Machine-learning estimates, not calculations

{"compound": "monoclinic HfO2", "system": "nearest-neighbour configuration of an empty Hf lattice site and P occupying one O site", "method": "ML-predicted HSE06", "remark": "shallow levels aren't counted", "+1/-1 level relative to the VBM [eV]": 2.93}
{"compound": "wurtzite AlN", "system": "complex of the Ni-on-Al substitution and the Hf_Al substitutional defect at nearest-neighbour separation", "method": "ML-HSE06", "remark": "shallow levels aren't counted", "transition level above valence band (-1/-2) [eV]": 5.17}
{"compound": "β-Ga2O3", "system": "Al occupying one Ga site as a nearest neighbour of Cu substituting for Ga", "method": "ML-estimated HSE06", "remark": "shallow levels aren't counted", "0/-1 ionization level above the VBM [eV]": 1.74}
{"compound": "GaN", "system": "interstitial vanadium atom adjacent to a silicon substitutional on gallium", "method": "ML-HSE", "remark": "shallow levels aren't counted", "ε(+2/+1) − Ev [eV]": 2.36}